Estimates, from a fitted model

For each compound: ML-estimated optical dielectric constant; ML-estimated thermal conductivity [W/(m K)]; ML-estimated Hill shear modulus [gigapascals]; ML-estimated formation enthalpy [eV/atom]; ML-estimated band gap E_g [electronvolts]
Au3AlO6 | 6.5 10.1 57 -0.86 2.01
Bi6Cd2Se9S2 | 16.0 0.63 19 -0.40 0.67
CaAg2SiS4 | 5.8 0.60 17 -0.98 2.28
CeNi4P18Zn3 | 16.6 5.6 67 -0.46 0.40
YNa4Cl7 | 2.56 1.17 10 -2.29 6.50
Al0.857Ga0.143N | 4.27 23.7 120 -1.52 5.49
Al0.69In0.31N (P6_3mc, No. 186) | 4.70 20.1 100 -1.11 3.60
CdSc2O4 | 3.90 7.2 61 -3.20 4.60
BaCr2S4 | 7.1 1.80 34 -1.38 1.46
Fe12Ni2Ca2O22 | 5.5 5.5 68 -1.86 1.82
Ho2Se3 | 6.8 1.98 29 -2.10 2.01
HgAg6Cr2Te4Se3 | 10.5 0.318 13 -0.23 0.51
Co12Mg2Ba2Te22 | 17.2 1.03 31 -0.42 0.07
Ge0.29Cd0.71Cr2S4 | 7.9 2.68 35 -0.83 1.39
HNbGeO5 | 3.86 2.46 46 -2.18 3.89
GaO | 3.95 20.1 38 -1.99 3.39
Bi2Se3O12 | 3.95 1.41 24 -0.91 3.60
NaB5SmClO9 | 2.72 2.66 35 -2.81 5.93
SrGeS3 | 4.84 1.20 19 -1.31 3.04
CoLiN6O11 | 3.04 1.70 12 -0.48 2.84
Mg2As1.13P0.87O7 | 2.75 4.15 58 -2.50 6.29
Ba3.88Sr0.12As2.6 | 9.1 0.73 16 -1.24 0.96
AsSrSe3 | 7.0 0.78 16 -0.99 1.73
Na0.7275Li0.0225CoO2 | 5.1 6.2 50 -1.49 1.18
Ag3Te2F11 | 2.66 0.456 9 -1.77 4.43
Na3BSb2 (C2/c, No. 15) | 6.6 1.89 10 -0.23 1.54
Al2InSb3 | 11.3 7.3 27 -0.22 1.36
Ag0.05Na0.95Cl (Fm-3m, No. 225) | 2.30 3.03 14 -2.04 6.78
HgNd7CsTe9Se3 | 8.3 0.62 21 -1.64 1.23
CuMgF4 (P2_1/c, No. 14) | 2.05 3.88 42 -2.86 4.58
Co2O3 | 8.2 17.2 110 -1.27 1.51
O0.96S0.04 (P3_121, No. 152) | 2.55 1.76 5.2 0.03 3.75